Estimated by a model fitted to DFT

compound; space group; system; theory; result
cubic Cu2 O1; Pn-3m, #224; Be at an interstitial site next to substitutional Cl on the O site; ML-estimated HSE06 hybrid DFT; binding energy (isolated defects minus complex) for (Cl(O)–Be(i))⁰ formed from Cl(O)⁻¹ + Be(i)⁺¹ 0.74 eV
monoclinic HfO2; P21/c; B on Hf's site next to C on O's site; ML-predicted HSE06 hybrid DFT; binding energy (isolated defects minus complex) for (B(Hf)–C(O))⁺³ formed from B(Hf)⁻¹ + C(O)⁺⁴ 4.36 eV
fluorite CaF2; -; K at an interstitial site next to substitutional Te on the F site; ML-predicted HSE06 hybrid DFT; binding energy (isolated defects minus complex) for (Te(F)–K(i))⁰ formed from Te(F)⁻¹ + K(i)⁺¹ 0.91 eV
Si; -; vanadium at an interstitial site next to Pt on a lattice site; ML-estimated HSE06 hybrid DFT; binding energy (isolated defects minus complex) for neutral defects 1.6 eV
O1 Zn1; -; Fe at an interstitial site next to substitutional Mg on the Zn site; ML-estimated HSE06 hybrid DFT; binding energy (isolated defects minus complex) for (Mg(Zn)–Fe(i))⁺¹ formed from Mg(Zn)⁰ + Fe(i)⁺¹ 0.03 eV
zinc-blende GaAs; F-43m; Ti on Ga's site next to interstitial Fe; estimated HSE06 hybrid DFT; binding energy (isolated defects minus complex) for (Ti(Ga)–Fe(i))⁰ formed from Ti(Ga)⁰ + Fe(i)⁰ 0.24 eV
cubic C; Fd-3m, #227; vanadium at an interstitial site next to Sn on a lattice site; surrogate HSE06 hybrid DFT; binding energy (isolated defects minus complex) for (Sn(C)–vanadium(i))⁻¹ formed from Sn(C)⁰ + vanadium(i)⁻¹ 1.87 eV
monoclinic Ga1 In1 O4 Zn1; P2/m, #10; H at an interstitial site next to substitutional W on the Zn site, an ordered alloy; estimated HSE06 hybrid DFT; binding energy (isolated defects minus complex) for neutral defects -0.07 eV
2H-WSe2; P63/mmc; As on Se's site next to Be on W's site; estimated HSE06 hybrid DFT; binding energy (isolated defects minus complex) for (As(Se)–Be(W))⁻³ formed from As(Se)⁻¹ + Be(W)⁻² -0.81 eV
β-Si3N4; P63/m; P on Si's site next to interstitial Mn; estimated HSE06 hybrid DFT; binding energy (isolated defects minus complex) for (P(Si)–Mn(i))⁻² formed from P(Si)⁻¹ + Mn(i)⁻¹ 2.32 eV
Te1 Zn1; -; vanadium at an interstitial site next to a Zn vacancy defect; surrogate HSE06 hybrid DFT; binding energy (isolated defects minus complex) for Fermi energy at the valence band edge 1.22 eV
CuAu-type In0.5Ga0.5As; -; substitutional Mo on the In site next to substitutional Cu on the Ga site, an ordered alloy; ML-estimated HSE06 hybrid DFT; binding energy (isolated defects minus complex) for (Cu(Ga)–Mo(In))⁰ formed from Cu(Ga)⁻¹ + Mo(In)⁺¹ 0.37 eV
cubic B1 N1; F-43m, #216; substitutional Re on the B site next to substitutional Al on the B site; ML-estimated HSE06 hybrid DFT; binding energy (isolated defects minus complex) for (Al(B)–Re(B))⁺¹ formed from Al(B)⁰ + Re(B)⁺¹ 0.16 eV
Ge; -; O at an interstitial site next to O at an interstitial site; ML-HSE06 hybrid DFT; binding energy (isolated defects minus complex) for Fermi energy at the conduction band edge 0.6 eV
alpha-quartz SiO2; -; Cu at an interstitial site next to substitutional P on the Si site; surrogate HSE06 hybrid DFT; binding energy (isolated defects minus complex) for (P(Si)–Cu(i))⁰ formed from P(Si)⁺¹ + Cu(i)⁻¹ 2.72 eV
monoclinic ZrO2; P2_1/c, #14; substitutional F on the O site next to substitutional Ba on the Zr site; ML-predicted HSE06 hybrid DFT; binding energy (isolated defects minus complex) for (Ba(Zr)–F(O))⁻¹ formed from Ba(Zr)⁻² + F(O)⁺¹ 0.9 eV
Si2N2O; Cmc21; C on N's site next to S on N's site; ML-predicted HSE06 hybrid DFT; binding energy (isolated defects minus complex) for (C(N)–S(N))⁰ formed from C(N)⁻¹ + S(N)⁺¹ 0.99 eV
Se1 Zn1; -; substitutional Si on the Se site next to substitutional Cl on the Se site; ML-estimated HSE06 hybrid DFT; binding energy (isolated defects minus complex) for (Cl(Se)–Si(Se))⁰ formed from Cl(Se)⁺¹ + Si(Se)⁻¹ 0.56 eV
2H-MoS2; P6_3/mmc, #194; Cu at an interstitial site next to substitutional C on the S site; surrogate HSE06 hybrid DFT; binding energy (isolated defects minus complex) for neutral defects 1.83 eV
bixbyite In2O3; -; substitutional P on the O site next to substitutional Ca on the In site; surrogate HSE06 hybrid DFT; binding energy (isolated defects minus complex) for (Ca(In)–P(O))⁺⁴ formed from Ca(In)⁻¹ + P(O)⁺⁵ 2.54 eV
rhombohedral LaAlO3; R-3c, #167; substitutional Ti on the La site next to substitutional Ta on the Al site; estimated HSE06 hybrid DFT; binding energy (isolated defects minus complex) for (Ta(Al)–Ti(La))⁺³ formed from Ta(Al)⁺² + Ti(La)⁺¹ 0.13 eV
monoclinic Ga2O3; -; substitutional Si on the Ga site next to substitutional Mo on the Ga site; ML-estimated HSE06 hybrid DFT; binding energy (isolated defects minus complex) for (Mo(Ga)–Si(Ga))⁺⁴ formed from Mo(Ga)⁺³ + Si(Ga)⁺¹ -0.87 eV
monoclinic ordered Hf0.5Zr0.5O2; Pc, #7; Cu at an interstitial site next to substitutional Fe on the Hf site, an ordered alloy; ML-HSE06 hybrid DFT; binding energy (isolated defects minus complex) for (Fe(Hf)–Cu(i))⁰ formed from Fe(Hf)⁻¹ + Cu(i)⁺¹ 0.73 eV
rutile SnO2; P42/mnm; Cl on O's site next to Cu on Sn's site; ML-predicted HSE06 hybrid DFT; binding energy (isolated defects minus complex) for neutral defects 3.84 eV